These calculated values have been blurred a little, so none is exact

- 3C-SiC (F-43m), C on Si's site next to interstitial H: approximate HSE06 hybrid DFT binding energy (positive if they attract) (C_Si(0) + H_i(+1) + e⁻ → C_Si–H_i(0)) 2.25 eV